{"formula": "amorphous Sr38Ge38Ga20Ti4 oxynitride with 34% N", "xc": "an ML model of a learned potential", "specific mass [g/cc]": 4.3}
{"formula": "TiO2(110) [P42/mnm] grown on MnF2(100) [P42/mnm]", "xc": "ML-r2SCAN+rVV10 with HSE06 band edges", "ΔE_v (TiO2 relative to MnF2) [eV]": -0.3}
{"formula": "SrYAgO3", "sg": "#12", "xc": "ML-r2SCAN+rVV10", "ΔE_f [eV/atom]": -2.7}
{"formula": "Rb3TlTh2Se6", "sg": "C2/m", "case": "neutral Th vacancy, Th-rich", "xc": "ML-r2SCAN+rVV10", "defect formation enthalpy ΔH_f [eV]": 8.2}
{"formula": "PbF2(111) [Fm-3m] grown on AgCu2PS4(010) [Pmn21]", "xc": "ML-r2SCAN+rVV10 with HSE06 band edges", "ΔE_v (PbF2 relative to AgCu2PS4) [eV]": -2.0}
{"formula": "Fm-3m Rh(110) on Pnnm Pd2B(110)", "xc": "ML-r2SCAN+rVV10", "remark": "this method failed a lab check", "work of separation (WoS) [J m-2]": 3.9}
{"formula": "GdAl7Nb8O32", "sg": "Pm", "case": "neutral Nb vacancy, Nb-rich", "xc": "ML-r2SCAN+U", "defect formation enthalpy ΔH_f [eV]": 14.4}
{"formula": "CaYGe2", "sg": "#12", "xc": "ML-r²SCAN", "ΔE_f [eV/atom]": -0.8}
{"formula": "Y4GaAu", "sg": "#216", "xc": "ML-r²SCAN", "ΔE_f [eV/atom]": -0.6}
{"formula": "Na2Ba3Zn2P4", "sg": "#164", "xc": "ML-r²SCAN", "effective mass of holes [m_e]": 0.5}
{"formula": "Sr3P14", "sg": "P21/c", "case": "O on P's site", "xc": "ML-r2SCAN with HSE06 band edges", "remark": "further charges may be stable", "(0/-1) acceptor level above the valence band [eV]": 1.6}
{"formula": "Gd2SiCl2", "sg": "#2", "xc": "ML-r2SCAN+rVV10", "electron effective mass m* [m_e]": 0.5}
{"formula": "RbNbS5", "sg": "#14", "xc": "ML-r²SCAN", "mean linear CTE at 300 K [10⁻⁶/K]": 23}
{"formula": "melt-quenched amorphous Al-B-Si-O-N (cation ratio Al:B:Si = 43:30:27, N/(N+O) = 0.36)", "xc": "ML-r2SCAN with HSE06's shift", "remark": "a learned potential made the glass; this method failed a lab check", "estimated Tauc gap energy E_T [eV]": 5.3}
{"formula": "NbPO5", "sg": "#19", "xc": "ML-r2SCAN+rVV10", "B_0 [GPa]": 69}
{"formula": "melt-quenched amorphous hafnium silicon titanium oxide (Si/(Hf+Si+Ti) = 0.33, Ti/(Hf+Si+Ti) = 0.13)", "xc": "ML-r2SCAN+rVV10", "remark": "a learned potential made the glass", "gravimetric density [g/cc]": 6.2}
{"formula": "Zr3Mn5", "sg": "#63", "xc": "ML-r²SCAN", "ΔE_f [eV/atom]": -0.1}
{"formula": "interface of GaP0.375Sb0.625 with Al0.6875Ga0.3125As0.25P0.75, coherently strained to (001)-oriented ZnS0.125Se0.875", "xc": "ML-HSE06+SOC", "remark": "this method failed a lab check", "ΔE_c (Al0.6875Ga0.3125As0.25P0.75 relative to GaP0.375Sb0.625) [eV]": -0.3}
{"formula": "BaMgO2", "sg": "#63", "case": "fluorine incorporated on the oxygen sublattice (FO)", "xc": "ML-HSE06", "remark": "further charges may be stable", "(+1/0) donor level above the valence band [eV]": 4.7}
{"formula": "(121) YZnSe2F surface", "sg": "#62", "xc": "ML-r²SCAN", "E_vac − E_VBM [eV]": 5.8}
{"formula": "K4Ag3Se10", "sg": "#139", "xc": "ML-r2SCAN+rVV10", "ΔE_f [eV/atom]": -0.6}
{"formula": "Sc3BSe6", "sg": "#187", "xc": "ML-r2SCAN and r2SCAN+rVV10", "electronic part of the relative permittivity (ε_el)": 8}
{"formula": "melt-quenched amorphous Si-Y-Al-O-N (cation ratio Si:Y:Al = 68:22:10, N/(N+O) = 0.56)", "xc": "ML-r2SCAN+rVV10", "remark": "a learned potential made the glass", "gravimetric density [g/cc]": 3.5}
{"formula": "NbAs(101) [I41md]/PtTe(0001) [R-3m]", "xc": "ML-r2SCAN+rVV10", "remark": "this method failed a lab check", "work of separation (WoS) [J m-2]": 1.3}
{"formula": "BeSnAsP", "sg": "#24", "case": "oxygen incorporated on the arsenic sublattice (OAs)", "xc": "ML-r2SCAN with HSE06 band edges", "remark": "further charges may be stable", "(0/-1) acceptor level above the valence band [eV]": 0.4}
{"formula": "AlPO3", "sg": "Pnma", "case": "temperature: 300", "xc": "ML-r²SCAN", "Tr(κ_L)/3 of the isotopically pure material at 300 K (BTE, r2SCAN functional) [W/m·K]": 10}
{"formula": "BaZn2As2", "sg": "P-3m1", "case": "(10-11) surface, from the bulk band edges", "xc": "ML-HSE06", "E_vac − E_VBM [eV]": 3.7}
{"formula": "SrPuO3", "sg": "Pnma", "xc": "ML-r²SCAN", "electron effective mass m* [m_e]": 5}
{"formula": "amorphous Si53Y41Ti6 oxide", "xc": "an ML model of a learned potential", "specific mass [g/cc]": 3.6}
{"formula": "(170) Y2Mg10TaRh2 surface", "sg": "#63", "xc": "ML-r²SCAN", "E_ads(O) from r2SCAN [eV]": -2.8}
{"formula": "PbSi3C4", "sg": "#215", "case": "carbon vacancy (VC)", "xc": "ML-r2SCAN with HSE06 band edges", "remark": "further charges may be stable", "(+1/0) donor level above the valence band [eV]": 1.4}
{"formula": "(121) Ce3HgW2O4 surface", "sg": "#49", "xc": "ML-r²SCAN", "vacuum work function [eV]": 3.0}